Estimates for ideal, clean interfaces

[ML-predicted r2SCAN+rVV10] P21/m MoTe2(001) on R-3 ScCl3(0001) (remark: this method failed a lab check: work of separation): work per unit area to separate the interface into two free surfaces = 0.2 J/m^2
[ML-predicted r2SCAN+rVV10] Ba2In2O5(100) on LaOBr(001): work per unit area to separate the interface into two free surfaces = 0.9 J/m^2
[ML-predicted r2SCAN+rVV10] Na(100) on Pb2ZrTiO6(110) [perovskite (100)] (remark: this method failed a lab check: work of separation): work per unit area to separate the interface into two free surfaces = 1.3 J/m^2
[ML-predicted r2SCAN+rVV10] TaB2(10-11) on ZnWO4(010) (remark: this method failed a lab check: work of separation): work per unit area to separate the interface into two free surfaces = 0.8 J/m^2
[ML-predicted r2SCAN+rVV10] Fm-3m Au(100) on Pm-3m Ti3AlC(100): work per unit area to separate the interface into two free surfaces = 3.9 J/m^2
[ML-predicted r2SCAN+rVV10] YMg(110) on tetragonal PbTiO3(100) (remark: this method failed a lab check: work of separation): work per unit area to separate the interface into two free surfaces = 2.5 J/m^2
[ML-predicted r2SCAN+rVV10] CuSe2(101) on NbIr(110): work per unit area to separate the interface into two free surfaces = 3.7 J/m^2
[ML-predicted r2SCAN+rVV10] hexagonal Co(10-11) on LiI(100) (remark: this method failed a lab check: work of separation): work per unit area to separate the interface into two free surfaces = 0.6 J/m^2